Machine-learning estimates, not calculations

formula  theory  remark  work of separation W_sep [J m-2]
Y2C3 (100) on a MnAl (001) substrate  ML-estimated r2SCAN+rVV10  -  2.63
FePd (101) on a Cu3Sn (001) substrate  ML-estimated r2SCAN+rVV10  -  2.53
SrPd5 (10-10) on a MgB2 (0001) substrate  ML-estimated r2SCAN+rVV10  -  3.77
TaB2 (10-12) on a CsS (011) substrate  ML-estimated r2SCAN+rVV10  this method failed a lab check: work of separation  1.42
SrCu2O2 (100) on a CaWO4 (101) substrate  ML-estimated r2SCAN+rVV10  -  0.9
PbWO4 (001) with an AgMg (110) overlayer  ML-estimated r2SCAN+rVV10  this method failed a lab check: a work of adhesion's change between two substrates  0.88
WC (11-20) on a Nb3Si (110) substrate  ML-estimated r2SCAN+rVV10  -  5.56
Nb-terminated NbB2 (0001) with a TiN (001) overlayer  ML-estimated r2SCAN+rVV10  this method has passed no lab check, and failed one on pairs that react  3
P63/mcm Hf5Ge3(10-10) on Pmc21 AlGaN2(100) [wurtzite (11-20)]  ML-estimated r2SCAN+rVV10  this method failed a lab check: work of separation  3.21
Hf3AlN (001) on a Ga2Te5 (121) substrate  ML-estimated r2SCAN+rVV10  this method failed a lab check: work of separation  2.51
NdSe2 (10-2) on a RbNdSe2 (10-14) substrate  ML-estimated r2SCAN+rVV10  -  0.69
TiIr3 (100) on a HfMo2 (100) substrate  ML-estimated r2SCAN+rVV10  -  6.07
ErMg (100) on a LaCu2 (10-11) substrate  ML-estimated r2SCAN+rVV10  -  2.17
MoC (10-10) on a MnO2 (100) substrate  ML-estimated r2SCAN+rVV10  this method failed a lab check: work of separation  1.96
Ta2C (10-10) on a Cu2ZnSiS4 (010) substrate  ML-estimated r2SCAN+rVV10  this method failed a lab check: work of separation  2.24
Pnma Ni2Si(001) on P63/mmc Mg(10-11)  ML-estimated r2SCAN+rVV10  -  3.14